Properties predicted by machine learning for real and hypothetical materials (not first-principles results).

Mn8 Sc1 Ta3 (space group #156) by ML-GGA-PBEsol => incompressibility 242 GPa
Co2 Si2 Zr1 (space group #57) by ML-r2SCAN, from the Fermi surface => average plasma frequency 2.65 eV
CaGe2/3C-SiC(001) by ML-r2SCAN with HSE06 band edges (remark: this method failed a lab check) => n-SBH 0.35 eV
Ag3 Al4 La2 Ru1 (space group #115) by ML-r²SCAN => estimated VBM–CBM gap 0.00 eV
In0.25Al0.25Ga0.5Sb/InAs0.8125Sb0.1875 on GaSb(001) by ML-HSE06 with spin–orbit coupling (remark: this method failed a lab check) => valence band offset (In0.25Al0.25Ga0.5Sb relative to InAs0.8125Sb0.1875) 0.37 eV
O4 Rb4 Th1 (space group #12) by ML-r2SCANh => ΔH_f -2.18 eV per atom
amorphous SiO2/HfO2 interface modified by an oxide layer of 50 at.% Mo and 50 at.% Pr on a cation basis by ML-r²SCAN (remark: a learned potential made the glass; this method failed a lab check; the HfO2 is largely crystalline) => threshold voltage shift -0.401 V
YSe(100) (Fm-3m) deposited on AgGaS2(110) (I-42d) by ML-r2SCAN+rVV10 with HSE06 band edges (remark: this method failed a lab check) => n-SBH 0.51 eV